Surrogate-model predictions

A single Al atom replacing Hf paired with Na substituting for Hf at nearest-neighbour distance in monoclinic HfO2 was studied in ML-HSE06 (remark: shallow levels aren't counted), where its (0/-1) level measured from the valence band maximum equals 0.94 eV.
Within ML-predicted HSE06, F at a Te site next to a Cu_i interstitial in ZnTe (F-43m) (remark: shallow levels aren't counted) is found to have a position of the +2/0 level above the VBM of 1.08 eV.
The Mg_Ga-Fe_i pair in beta-Ga2O3 (C2/m) was studied in estimated HSE06 (remark: shallow levels aren't counted), where its +2/+1 ionization level above the VBM equals 0.25 eV.
Within ML-predicted HSE06, the O_i defect next to an extra F atom between lattice sites in monoclinic ZrO2 (P21/c) (remark: shallow levels aren't counted) is found to have a -1/-3 charge-state transition energy above the VBM of 2.6 eV.
Ta substituting for In immediately neighbouring an extra Fe atom between lattice sites in In0.5Ga0.5As, with In and Ga in alternate (001) planes (the real alloy is mostly random) was studied in ML-HSE06 (remark: shallow levels aren't counted), where its ε(+2/+1) referenced to the valence band edge equals 0.36 eV.
Within ML-HSE06, a Cl_i interstitial paired with a H interstitial in diamond (remark: shallow levels aren't counted) is found to have a (+2/+1) level measured from the valence band maximum of 0.02 eV.
Within surrogate HSE06, a Cr atom at an interstitial site beside substitutional N on the O sublattice in α-Al2O3 (R-3c) (remark: shallow levels aren't counted) is found to have a position of the +3/+2 level above the VBM of 0.87 eV.
Within ML-HSE06, Sn at a site normally held by Ge and the Fe interstitial side by side in SiGe, ordered as zinc blende (the real alloy is random) (remark: shallow levels aren't counted) is found to have a thermodynamic charge transition level (+1/0) from the valence band of 0.53 eV.
Within ML-estimated HSE06, a complex of substitutional Ca on the In site and one N atom in an interstitial position at nearest-neighbour separation in bixbyite In2O3 (Ia-3) (remark: shallow levels aren't counted) is found to have a ε(+1/0) referenced to the valence band edge of 1.84 eV.
Within estimated HSE06, Ag on In's site next to B on In's site in zinc-blende InP (F-43m) (remark: shallow levels aren't counted) is found to have a -1/-2 thermodynamic level (from VBM) of 0.62 eV.
A Co atom at an interstitial site paired with a Cu atom at an interstitial site in cubic Y2O3 was studied in ML-predicted HSE06 (remark: shallow levels aren't counted), where its location of ε(+4/+3) above the valence band edge equals 1.48 eV.
A complex of interstitial Fe and the Al_Si substitutional defect at nearest-neighbour separation in alpha-quartz SiO2 (P3221) was studied in surrogate HSE06 (remark: shallow levels aren't counted), where its thermodynamic charge transition level (+1/0) from the valence band equals 2.97 eV.
Nb replacing a Mg atom paired with a F_i interstitial in MgO (Fm-3m) was studied in estimated HSE06 (remark: shallow levels aren't counted), where its thermodynamic +1/0 level above the valence band equals 4.17 eV.
Within surrogate HSE06, a vacancy left by a missing Si atom in the first coordination shell of Hf at a site normally held by Si in β-Si3N4 (P63/m) (remark: shallow levels aren't counted) is found to have a thermodynamic +1/0 level above the valence band of 0.12 eV.
Within ML-predicted HSE06, the V_Sc-Be_i complex in cubic Sc2O3 (Ia-3) (remark: shallow levels aren't counted) is found to have a ε(+3/+2) − E_V of 0.08 eV.
The Ca_Sn-Zr_Sn complex in rutile SnO2 was studied in ML-estimated HSE06 (remark: shallow levels aren't counted), where its thermodynamic +1/0 level above the valence band equals 0.39 eV.